Machine-learning estimates, not calculations

Crystal & Space group & System & Theory & Result \\
\hline
Si & - & (O_{i}–Mn_{i}) defect complex & ML-predicted HSE06 hybrid DFT & binding energy Eb (Mn_{i}[+] + O_{i}[0] → (Mn_{i}–O_{i})[+], isolated defects minus complex) 0.83 eV \\
alpha-Al2O3 & R-3c & (Li_{i}–Y_{Al}) defect complex & ML-estimated HSE06 hybrid DFT & binding energy Eb (Y_{Al}[0] + Li_{i}[+] → (Y_{Al}–Li_{i})[+], isolated defects minus complex) 0.13 eV \\
3C-SiC & - & diffusion of Si-site Cr via Si vacancies, +1 charge state & estimated r2SCAN meta-GGA & migration barrier 5.77 eV \\
baddeleyite-type HfO2 & - & (Mg_{Hf}–Be_{Hf}) defect complex & estimated HSE06 hybrid DFT & binding energy Eb (Be_{Hf}[0] + Mg_{Hf}[0] → (Be_{Hf}–Mg_{Hf})[0], isolated defects minus complex) 1.46 eV \\
tetragonal HfSiO4 & I4_1/amd & (P_{O}–B_{Si}) defect complex & estimated HSE06 hybrid DFT & binding energy Eb (B_{Si}[-] + P_{O}[5+] → (B_{Si}–P_{O})[4+], isolated defects minus complex) 4.93 eV \\
wurtzite GaN & P63mc & F on N's site next to interstitial Be & ML-estimated HSE06 hybrid DFT & binding energy Eb (F_{N}[0] + Be_{i}[2+] + 2 e⁻ → (F_{N}–Be_{i})[0], isolated defects minus complex) 1.22 eV \\
alpha-quartz SiO2 & P3221 & F on O's site next to interstitial Cu & ML-predicted HSE06 hybrid DFT & binding energy Eb (Fermi level at the valence band maximum, isolated defects minus complex) -1.83 eV \\